* Sr3SiO (space group Fmmm): ML-r2SCAN+rVV10 mean lattice thermal conductivity with one isotope of each element at 300 K by the Boltzmann equation in r2SCAN 2.09 W/(m K)
* Be2Si3O8 (space group C2), temperature: 300: ML-r2SCAN mean lattice thermal conductivity with one isotope of each element at 300 K by the Boltzmann equation in r2SCAN 15.8 W/(m K)
* CuScSnS4 (space group Imma), temperature: 300 K: ML-r2SCAN isotopically pure lattice thermal conductivity 4.7 W/(m K)
* Ta3Al3Sb2Te5S3 (space group Pc): ML-r2SCAN mean lattice thermal conductivity with one isotope of each element at 300 K by the Boltzmann equation in r2SCAN 9.5 W/(m K)
* CuInGeTe4 (space group I-4): ML-r2SCAN+rVV10 mean lattice thermal conductivity with one isotope of each element at 300 K by the Boltzmann equation in r2SCAN 3.8 W/(m K)
* MgBe2Se3 (space group P-1): ML-r2SCAN mean lattice thermal conductivity with one isotope of each element at 300 K by the Boltzmann equation in r2SCAN 10.9 W/(m K)
* Bi3MnGe2O11 (space group Pnnn), temperature: 300 K: ML-r2SCAN isotopically pure lattice thermal conductivity 1.80 W/(m K)
* HfTi2Ni4Sb4 (space group I-42m), temperature: 300 K: ML-r2SCAN isotopically pure lattice thermal conductivity 9.3 W/(m K)
* PtP4F12 (space group I-43m), at 300 K: ML-r2SCAN+rVV10 isotopically pure lattice thermal conductivity 0.80 W/(m K)
* Ba3PbZrS6 (space group R-3c), at 300 K: ML-r2SCAN+rVV10 isotopically pure lattice thermal conductivity 1.22 W/(m K)
* Ba7Al15CoO31 (space group R-3m), temperature: 300: ML-r2SCAN mean lattice thermal conductivity with one isotope of each element at 300 K by the Boltzmann equation in r2SCAN 3.8 W/(m K)
* Dy3TaO7 (space group P-1), at 300 K: ML-r2SCAN isotopically pure lattice thermal conductivity 2.81 W/(m K)
* ordered Al0.875Ga0.125Sb (space group F-43m), temperature: 300 K: ML-r2SCAN+rVV10 isotopically pure lattice thermal conductivity 48 W/(m K)
* MgSnAs2 (space group I-42d), temperature: 300 K: ML-r2SCAN isotopically pure lattice thermal conductivity 13.8 W/(m K)
* ordered CdTe0.5Se0.5 (space group R3m), temperature: 300 K: ML-r2SCAN+rVV10 isotopically pure lattice thermal conductivity 3.6 W/(m K)
* Na4MnSn3B4O12 (space group P-4), temperature: 300 K: ML-r2SCAN+U isotopically pure lattice thermal conductivity 1.52 W/(m K)
* BaPS3 (space group P21/c), at 300 K: ML-r2SCAN+rVV10 isotopically pure lattice thermal conductivity 1.49 W/(m K)
* ordered CaSnSb1.5P0.5 (space group C2), temperature: 300 K: ML-r2SCAN+rVV10 isotopically pure lattice thermal conductivity 0.77 W/(m K)
* LiLuMg6S8 (space group R-3m), temperature: 300: ML-r2SCAN mean lattice thermal conductivity with one isotope of each element at 300 K by the Boltzmann equation in r2SCAN 5.3 W/(m K)
* BaMoO4 (space group C2/c), temperature: 300: ML-r2SCAN mean lattice thermal conductivity with one isotope of each element at 300 K by the Boltzmann equation in r2SCAN 1.61 W/(m K)
* rutile-type FeO2: ML-r2SCAN mean lattice thermal conductivity with one isotope of each element at 300 K by the Boltzmann equation in r2SCAN 20.0 W/(m K)
* Sc3Al5O12 (space group Ia-3d), at 300 K: ML-r2SCAN isotopically pure lattice thermal conductivity 5.3 W/(m K)
* Be2B2O5 (space group Imm2): ML-r2SCAN mean lattice thermal conductivity with one isotope of each element at 300 K by the Boltzmann equation in r2SCAN 88 W/(m K)
* ordered Mg0.25Cd0.75S (space group Cmmm), temperature: 300 K: ML-r2SCAN isotopically pure lattice thermal conductivity 2.76 W/(m K)